Machine-learning estimates (not simulated directly):

Calculations on As7GaRe3Si (P-1, No. 2) with ML-r2SCAN and r2SCAN+rVV10 yield a static dielectric constant ε0 of 24.2.
With ML-r2SCAN and r2SCAN+rVV10, we obtain for Ca5Sn2Sb6 (Pbam) a static dielectric constant ε0 of 22.4.
With ML-r2SCAN meta-GGA, we obtain for Ge2HgO7Sr2 (P-42_1m, No. 113) a static dielectric constant ε0 of 11.7.
With ML-r2SCAN meta-GGA, we obtain for InO6RhSr3 (R-3c, No. 167) a static dielectric constant ε0 of 12.5.
Calculations on C2InMg2PSe2 (P2_1, No. 4) with ML-r2SCAN meta-GGA yield a static dielectric constant ε0 of 9.1.
Calculations on Al3As3CdSe (Pmn2_1, No. 31) with ML-HSEsol yield a static dielectric constant ε0 of 10.0.
Calculations on Br2ClLa3O12Se3 (P-1, No. 2) with ML-r2SCAN meta-GGA yield a static dielectric constant ε0 of 11.2.
With ML-r2SCAN and r2SCAN+rVV10, we obtain for BaP10 (Cmc2_1, No. 36) a static dielectric constant ε0 of 11.9.
Calculations on MnNd2O6Pt (C2, No. 5) with ML-r2SCAN+rVV10, with HSE06's ε∞ yield a static dielectric constant ε0 of 16.8.
With ML-r2SCAN meta-GGA, we obtain for BeZnSi2P4 (I-4) a static dielectric constant ε0 of 10.6.
With ML-r2SCAN and r2SCAN+rVV10, we obtain for AsAuPtS2 (Cmc2_1, No. 36) a static dielectric constant ε0 of 18.6.
With ML-r2SCAN and HSE06, we obtain for Y11TaF36 (C2) a static dielectric constant ε0 of 10.7.
With ML-r2SCAN meta-GGA, we obtain for ZrPtSn (F-43m) a static dielectric constant ε0 of 20.0.
With ML-HSE06 hybrid DFT, we obtain for C7H6Cl2OS (P212121) a static dielectric constant ε0 of 3.77.
Calculations on Mo2O13Pu2Rb2 (Imma, No. 74) with ML-r2SCAN+U+rVV10 and HSE06 yield a static dielectric constant ε0 of 12.7.
With ML-r2SCAN+rVV10, we obtain for Ag2MgS4Sn (C2, No. 5) a static dielectric constant ε0 of 8.4.
With ML-r2SCAN meta-GGA, we obtain for Ca2Sn (Pnma) a static dielectric constant ε0 of 24.2.
With ML-r2SCAN+U and HSE06, we obtain for Ca2InO6W (P2_1/c, No. 14) a static dielectric constant ε0 of 21.3.
Calculations on AlCu2O4Sc (C2/c, No. 15) with ML-r2SCAN meta-GGA yield a static dielectric constant ε0 of 11.3.
With ML-r2SCAN and HSE06, we obtain for CsIrMnO12Sc3 (P-1, No. 2) a static dielectric constant ε0 of 15.0.
Calculations on RaThN2 (R-3m) with ML-r2SCANh yield a static dielectric constant ε0 of 80.
Calculations on Mg3ZnS4 (P-43m) with ML-r2SCAN meta-GGA yield a static dielectric constant ε0 of 6.8.
Calculations on BrCs3Mo2O7 (P6_3/mmc, No. 194) with ML-r2SCAN meta-GGA yield a static dielectric constant ε0 of 6.9.
Calculations on Ag2S2SeSn (Cmc2_1, No. 36) with ML-r2SCAN meta-GGA yield a static dielectric constant ε0 of 11.8.
Calculations on ordered Ba0.5Sr0.5LuInSe4 (R3, No. 146) with ML-r2SCAN and r2SCAN+rVV10 yield a static dielectric constant ε0 of 13.3.
Calculations on O7SbTb3 (Cmcm, No. 63) with ML-r2SCANh yield a static dielectric constant ε0 of 25.9.
Calculations on Br3CsSi (R3m, No. 160) with ML-r2SCAN+rVV10 yield a static dielectric constant ε0 of 10.6.
With ML-r2SCAN meta-GGA, we obtain for CuHf6O13 (P-1, No. 2) a static dielectric constant ε0 of 19.0.
With ML-r2SCAN meta-GGA, we obtain for Al4Ba3S12SrZr (C2, No. 5) a static dielectric constant ε0 of 12.1.
With ML-r2SCAN and HSE06, we obtain for HfNO3P (P4_1, No. 76) a static dielectric constant ε0 of 13.9.
With ML-r2SCAN and r2SCAN+rVV10, we obtain for GeSe2Sr4 (Imma, No. 74) a static dielectric constant ε0 of 16.4.
Calculations on LaO4S2TmY2 (P2_1, No. 4) with ML-r2SCAN and r2SCAN+rVV10 yield a static dielectric constant ε0 of 16.2.